Estimated by a model fitted to DFT

CsCl-type NdZn (110) on a tetragonal ZnGa2S4 (100) substrate; ML-r2SCAN+rVV10 (remark: this method failed a lab check: work of separation); work of separation (WoS): 1.5 J m-2
Ni (111)/Ti-terminated Mn5Si3-structured Ti5Si3 (0001) stack; ML-r2SCAN+rVV10 (remark: this method has passed no lab check, and failed one on pairs that react); interfacial cleavage energy: 3.79 J m-2
CsCl-type TbZn (100) on a tetragonal MoSi2 (001) substrate; ML-r2SCAN+rVV10; work of separation (WoS): 3.35 J m-2
Fd-3m YNi2(110) on P-3m1 Ba3MgNb2O9(11-20); ML-r2SCAN+rVV10 (remark: this method failed a lab check: work of separation); work of separation (WoS): 1.88 J m-2